Machine-learning estimates, not calculations

{"compound": "polar orthorhombic HfO2", "space_group": "Pca2_1, orthorhombic", "system": "La incorporated on the Hf sublattice neighboring interstitial O", "method": "estimated HSE06 hybrid DFT", "remark": "shallow levels aren't counted", "transition level below conduction band (-1/-3) [eV]": 3.66}
{"compound": "monoclinic ZrO2", "space_group": "P2_1/c, monoclinic", "system": "Ag incorporated on the Zr sublattice neighboring Mg incorporated on the Zr sublattice", "method": "ML-estimated HSE06 hybrid DFT", "remark": "shallow levels aren't counted", "transition level below conduction band (0/-1) [eV]": 4.32}
{"compound": "HfZrO4", "space_group": "Pc", "system": "In on Hf's site next to interstitial H, an ordered alloy", "method": "surrogate HSE06 hybrid DFT", "remark": "shallow levels aren't counted", "transition level below conduction band (0/-2) [eV]": 1.41}
{"compound": "Si", "system": "substitutional Ag dopant neighboring a substitutional Al dopant", "method": "ML-predicted HSE06 hybrid DFT", "remark": "shallow levels aren't counted", "transition level below conduction band (0/-1) [eV]": 0.52}
{"compound": "alpha-quartz SiO2", "space_group": "P3221", "system": "Nb on Si's site next to a vacancy of Si", "method": "ML-estimated HSE06 hybrid DFT", "remark": "shallow levels aren't counted", "transition level below conduction band (-3/-4) [eV]": 0.23}
{"compound": "2H-MoS2", "system": "Zn incorporated on the Mo sublattice neighboring Li at an interstitial site", "method": "ML-estimated HSE06 hybrid DFT", "remark": "shallow levels aren't counted", "transition level below conduction band (-1/-2) [eV]": 0.67}
{"compound": "hexagonal La2O3", "space_group": "P-3m1", "system": "Si on La's site next to interstitial C", "method": "surrogate HSE06 hybrid DFT", "remark": "shallow levels aren't counted", "transition level below conduction band (-1/-3) [eV]": 0.54}